Surrogate-model predictions

## c-BN, nearest-neighbour pair of a vacant N site and the Cu interstitial
ML-estimated HSE06 results
fixed-charge binding energy for v_N(-1) + Cu_i(0) → v_N–Cu_i(-1): 4.83 eV

## wurtzite ZnO, P on the Zn site paired with a Zn vacancy, q = +1
ML-estimated r2SCAN results
migration barrier: 2.88 eV

## GaP (F-43m), +1 state of Ru interstitial, zinc-blende
surrogate r2SCAN results
migration enthalpy: 0.86 eV

## 4H-SiC (P63mc), Na on C's site next to Nb on Si's site
ML-predicted HSE06 results
reaction energy gain for Na_C(-2) + Nb_Si(0) → Na_C–Nb_Si(-2): 1.54 eV

## rock-salt MgO, interstitially diffusing N [0]
ML-r2SCAN results
long-range migration barrier: 1.58 eV

## rutile SnO2, 1NN complex of Y occupying one Sn site with substitutional C on the O site
ML-estimated HSE06 results
remark: shallow levels aren't counted
location of ε(+5/+3) above the valence band edge: 1.82 eV

## wurtzite GaN (P63mc), substitutional Ag on the Ga sublattice paired with an extra, interstitial Ga atom
ML-predicted HSE06 results
remark: shallow levels aren't counted
transition level for +2/+1 relative to the VBM: 0.13 eV

## ZB GaAs, nearest-neighbor pair of a Cu interstitial and a Si_Ga substitution
surrogate HSE06 results
complex binding energy with E_F at mid-gap: -0.24 eV